Formula & Symmetry & Case & Theory & Remark & Result \\
\hline
In$_{0.5}$Ga$_{0.5}$As$_{0.9375}$P$_{0.0625}$/AlAs, strained to InP (110) & - & - & ML-HSE06+SOC & this method failed a lab check & electron barrier from the first layer into the second 0.70 eV \\
monolayer WSe$_{2}$/In (101) interface & - & - & ML-r²SCAN+rVV10 & - & unrelaxed work of separation 0.39 J/m² \\
SeS & R-3 & (10-11) surface, from the bulk band edges & ML-HSE06 hybrid DFT & - & ionization energy 5.86 eV \\
Ga$_{2}$ZnSiN$_{4}$ & Pmn2$_{1}$ & - & ML-r2SCAN meta-GGA & - & electronic permittivity by r2SCAN 5.03 \\
amorphous Si47N39Zr14 at 2.785 g/cm³ & - & - & ML-r²SCAN+rVV10 & a learned potential made the glass & formation energy -0.85 eV/atom \\
Bi$_{2}$CrY$_{6}$ & P-62m & - & ML-r²SCAN+rVV10 & - & shear modulus 35.9 GPa \\
Zr$_{3}$Ga$_{4}$O$_{12}$ & P4/nbm & V$_{O}$, growth conditions most conducive to defect formation & ML-r²SCAN with HSE06 band edges & further charges may be stable & formation energy with Fermi level in mid gap 0.17 eV \\
W$_{3}$BaNaK$_{3}$O$_{12}$ & Ia-3 & (110) surface & ML-r2SCAN meta-GGA & - & ionization energy 6.32 eV \\
CaLiK$_{3}$Cl$_{6}$ & R-3c & - & ML-r²SCAN+rVV10 & - & electron effective mass 0.47 electron masses \\
InZnPSe & R3m & V$_{Se}^{×}$, Se-rich limit & ML-r2SCAN meta-GGA & - & formation energy 3.29 eV \\
CuAl on ZnS(001) & - & - & ML-r²SCAN with HSE06 band edges & this method failed a lab check & electron barrier 1.12 eV \\
Nb$_{2}$Sr$_{3}$O$_{8}$ & C2/c & - & ML-r2SCAN meta-GGA & - & hole mass 7.1 m_e \\
amorphous Y63Hf27Ta10 oxide & - & - & ML-r²SCAN+rVV10 & a learned potential made the glass & Young's modulus 122 GPa \\
Al$_{3}$In$_{2}$As$_{3}$S$_{3}$ & Pmm2 & evaluated at temperature T = 300 K & ML-r²SCAN+rVV10 & - & isotopically pure lattice thermal conductivity 6.5 W/(m K) \\
SnSe (010) (Cmcm)/Cu$_{2}$CdSiSe$_{4}$ (110) (Pmn2$_{1}$) heterointerface & - & - & ML-r²SCAN+rVV10 with HSE06 band edges & - & valence offset (film less substrate) 0.68 eV \\
NiCaB & P-6m2 & (0001) surface & ML-r2SCAN meta-GGA & - & work function 2.78 eV \\
SiGe2O6 & Pbcn & (210) surface & ML-r²SCAN+rVV10 & - & surface energy 1.67 J/m² \\
InGaSb$_{2}$ (100) (P-4m2) [zincblende (110)]/Ga$_{2}$O$_{3}$ (0001) (R-3c) interface & - & - & ML-r²SCAN+rVV10 & this method failed a lab check & work of separation 0.66 J/m² \\
tetragonal MgBa$_{2}$Si$_{2}$O$_{7}$ & - & Al$_{Mg}$, growth conditions most conducive to defect formation & ML-r²SCAN with HSE06 band edges & further charges may be stable & formation energy with Fermi level in mid gap -1.22 eV \\
NiB–AlP (001) interface & - & - & ML-r²SCAN with HSE06 band edges & this method failed a lab check & electron barrier 0.75 eV \\
Li3BO3 & P21/c & Mg on Li's site & ML-r²SCAN with HSE06 band edges & further charges may be stable & transition level above valence band (+1/0) 6.16 eV \\
Pd$_{5}$Ga$_{2}$Te & Pbam & - & ML-r2SCAN meta-GGA & - & plasma frequency 3.33 eV \\
amorphous Ge$_{47}$Si$_{53}$ & - & - & ML-r²SCAN with HSE06's shift & a learned potential made the glass; this method failed a lab check & estimated Tauc gap 0.98 eV \\
Cu with As in solid solution (650 K) & - & - & ML-r2SCAN meta-GGA & - & free energy of segregation to grain boundaries -0.60 eV \\